Estimates, from a fitted model

# ML-estimated volume per atom [Å³]; ML-estimated formation energy [eV/atom]
orthorhombic SbS<sub>2</sub>NF<sub>10</sub> [Pbca]: 15.84 -1.66
PdTiO2: 11.72 -2.25
In0.37Fe3.63Bi2O9: 13.20 -1.55
K<sub>2</sub>CdCr<sub>2</sub>Se<sub>8</sub>·2H<sub>2</sub>O: 21.7 -0.78
CeP<sub>2</sub>N<sub>2</sub>Br<sub>8</sub>: 30.5 -0.99
Cr<sub>0.4</sub>In<sub>0.6</sub>FeO<sub>3</sub>: 10.73 -1.88
RbH<sub>6</sub>C<sub>3</sub>AsO<sub>7</sub>: 11.50 -0.99
ZnPt0.12Cu1.88Mn: 13.25 -0.14
RbMn2Ru2C4Cl2O24: 16.52 -1.11
Fe<sub>6.66</sub>Mg<sub>0.07</sub>Sr<sub>0.21</sub>Si<sub>4</sub>O<sub>16</sub>: 10.71 -2.31
CuCsCO<sub>3</sub>F: 15.28 -1.76
Lu15C19: 13.87 -0.54
monoclinic AgYKBr<sub>5</sub> [P2<sub>1</sub>/c]: 32.0 -1.73
Fe<sub>0.1</sub>Cu<sub>0.9</sub>O: 10.76 -0.86
Br2Cl3Hg4: 28.9 -0.67
triclinic TeH<sub>6</sub>C<sub>3</sub>SO<sub>3</sub> [P-1]: 11.82 -0.43
Pm2ZnAg2Ge3O11: 13.73 -2.17
HoP<sub>0.92</sub>Sb<sub>0.08</sub>: 22.9 -1.70
orthorhombic CdSi<sub>2</sub>B<sub>12</sub> [Pnma]: 9.60 -0.04
Ba<sub>6</sub>H<sub>3</sub>ONIF<sub>3</sub>: 22.8 -2.24
HfGeF<sub>6</sub>: 14.21 -3.26
FKMgO<sub>4</sub>S: 13.15 -2.50
Zn<sub>0.9</sub>Co<sub>0.1</sub>S: 19.58 -0.96
BaMoO4Pb: 15.97 -2.21